Estimates for ideal, clean interfaces

Q: What does ML-predicted r2SCAN+rVV10 give for TiGe2(010) on a Ti2C(100) substrate?
A: The work of separation is 2.4 J/m².

Task: estimate the ML-predicted r2SCAN+rVV10 result for HoTe(100) on a Cu3Sn(001) substrate.
Answer: work of separation 1.3 J/m²

Q: What does ML-predicted r2SCAN+rVV10 give for Fm-3m NdSb(100) on Pm-3m TbMg(111)?
A: The work of separation is 1.3 J/m².

Task: estimate the ML-predicted r2SCAN+rVV10 result for IrP3(100) on a CaS(100) substrate.
Answer: work of separation 0.52 J/m²

Task: estimate the ML-predicted r2SCAN+rVV10 result for CuAl(001) on an OsP2(101) substrate (remark: this method failed a lab check: work of separation).
Answer: work of separation 2.58 J/m²

Q: What does ML-predicted r2SCAN+rVV10 give for Pd13Te3(100) on a TiC(100) substrate?
A: The work of separation is 2.32 J/m².

Task: estimate the ML-predicted r2SCAN+rVV10 result for P21212 Pd7Se4(010) on Fm-3m YSb(100).
Answer: work of separation 1.82 J/m²

Task: estimate the ML-predicted r2SCAN+rVV10 result for NdPt2(110) on an YB12(110) substrate.
Answer: work of separation 4.17 J/m²

Q: What does ML-predicted r2SCAN+rVV10 give for tetragonal HfO2(101) on a CaCrO4(100) substrate?
A: The work of separation is 1.09 J/m².

Task: estimate the ML-predicted r2SCAN+rVV10 result for Sr3Ti2O7(001) on a BaHCl(001) substrate.
Answer: work of separation 0.28 J/m²

Q: What does ML-predicted r2SCAN+rVV10 give for NbO(110) on a cubic TaN(100) substrate?
A: The work of separation is 1.93 J/m².

Task: estimate the ML-predicted r2SCAN+rVV10 result for P-3m1 NiTe2(0001) on P63/m Nb3S4(10-10).
Answer: work of separation 1.26 J/m²

Q: What does ML-predicted r2SCAN+rVV10 give for LaCuO3(11-20) on a Pd3B(001) substrate?
A: The work of separation is 2.49 J/m².

Q: What does ML-predicted r2SCAN+rVV10 give for BaAg5(0001) on a Fe2O3(0001) substrate (remark: this method failed a lab check: work of separation)?
A: The work of separation is 2.06 J/m².

Q: What does ML-predicted r2SCAN+rVV10 give for Ag2O(100) on a PrOBr(001) substrate?
A: The work of separation is 0.57 J/m².

Q: What does ML-predicted r2SCAN+rVV10 give for CuAl(001) on a rhombohedral CuAlO2(01-12) substrate (remark: this method failed a lab check: work of separation)?
A: The work of separation is 1.36 J/m².